Predictions of a model fitted to DFT for possibly hypothetical materials (not simulated directly)

Formula, Space group, System, Method, Remark, Result
Y3InTe6(411) surface, I41/amd, from the bulk band edges, ML-r2SCAN+rVV10, -, ionisation energy 5.41 eV
Rb3KBe2Cl8, P-3m1, -, ML-r2SCAN+U+rVV10, -, ΔHf -2.06 eV/atom
FrKZrSe3, Cmc21, -, ML-r2SCAN+rVV10, -, B0 22.4 GPa
Ce4Ir3, I-43d, -, ML-r²SCAN, -, B0 85 GPa
amorphous Zn30.9Al10.9Si3.6O54.5, -, -, ML-r²SCAN, a learned potential made the glass, static dielectric constant ε0 10.4
Ti4GaCo3O14, P63mc, -, ML-r2SCAN+U, -, estimated VBM–CBM gap 2.05 eV
Ru6Sc5As, Immm, -, ML-r²SCAN, -, B0 170 GPa
amorphous Si84W16 at 2.564 g/cm³, -, -, ML-r2SCAN+rVV10, a learned potential made the glass, formation energy relative to the pure elements 0.26 eV/atom